ML-DFT (r2SCAN) predicts that tetragonal GdLaSb in #139 has a G-modulus of 30.7 GPa.

ML-r2SCAN+rVV10 with HSE06 band edges predicts that R-3m KNdS2(10-14) on P42/m La2Pd2O5(100) (remark: 4f levels left out) has a valence band offset Ev(KNdS₂) − Ev(La₂Pd₂O₅) of 0.51 eV.